Estimates for ideal, clean interfaces

ML-r2SCAN+rVV10 run on hexagonal YGa₂(0001)/hexagonal Zr(0001) interface finished: work of separation = 3.13 J/m²
ML-r2SCAN+rVV10 run on orthorhombic GeSe(100)/monoclinic SrBiO₃(011) interface finished: work of separation = 0.55 J/m²
ML-r2SCAN+rVV10 run on R-3m BaTiF6(01-12) on F-43m CdS(110) finished: work of separation = 0.36 J/m²
ML-r2SCAN+rVV10 run on cubic Cu(110)/cubic Nb₃Al₂C(110) interface finished: work of separation = 3.51 J/m²
ML-r2SCAN+rVV10 run on cubic GaAs(110)/cubic Cs₂PtCl₆(110) interface finished: work of separation = 0.26 J/m²
ML-r2SCAN+rVV10 run on trigonal PtTe₂(0001)/tetragonal CuInSe₂(110) interface (remark: this method failed a lab check: work of separation) finished: work of separation = 0.31 J/m²
ML-r2SCAN+rVV10 run on orthorhombic CrB(111)/hexagonal CoSn(202̄1) interface finished: work of separation = 3.31 J/m²
ML-r2SCAN+rVV10 run on tetragonal Ir₃Si(001)/hexagonal Hf(101̄0) interface finished: work of separation = 5.88 J/m²